# Predictions of a model fitted to DFT (not simulated directly)

TmZr2Pt2AgSn3 (P3m1) by ML-r²SCAN+rVV10 -> distance to the next valence band 0.01 eV
monoclinic C6H8Cl4N4Pd (P2_1/c, no. 14) by ML-r²SCAN+rVV10 -> distance to the next valence band 0.00 eV
trigonal Cs3LiZn2H8 (P-3m1, no. 164) by ML-r2SCAN -> distance to the next valence band 0.16 eV
trigonal K6Te2O (P-3m1, no. 164) by ML-r²SCAN+rVV10 -> distance to the next valence band 0.00 eV
rhombohedral LiAgAl2Br8 (R-3, no. 148) by ML-r²SCAN+rVV10 -> distance to the next valence band 0.00 eV
monoclinic Cu2MgSiSe3S (Cm, no. 8) by ML-r2SCAN -> distance to the next valence band 0.01 eV
triclinic Re10H16ClN3O3 (P-1, no. 2) by ML-r²SCAN+rVV10 -> distance to the next valence band 0.02 eV
hexagonal BaAgP (P6_3/mmc, no. 194) by ML-r2SCAN -> distance to the next valence band 0.00 eV
tetragonal Sr3O2Cl2 (P4_32_12, no. 96) by ML-r²SCAN+rVV10 -> distance to the next valence band 0.00 eV
orthorhombic NaScSe2 (Pna2_1, no. 33) by ML-r2SCAN -> distance to the next valence band 0.01 eV
Na3PdF7 (Cm) by ML-r2SCAN -> distance to the next valence band 0.03 eV
monoclinic KYGe2Br8 (Pc, no. 7) by ML-r²SCAN+rVV10 -> distance to the next valence band 0.07 eV
cubic Ca8N4S (F-43m, no. 216) by ML-r2SCAN -> distance to the next valence band 1.25 eV
monoclinic AuPO4 (C2/c, no. 15) by ML-r²SCAN+rVV10 -> distance to the next valence band 0.08 eV
Ca8O7(O2) (Immm) by ML-r²SCAN+rVV10 -> distance to the next valence band 0.01 eV
trigonal Fr2KBr3 (P-3m1, no. 164) by ML-r²SCAN+rVV10 -> distance to the next valence band 0.00 eV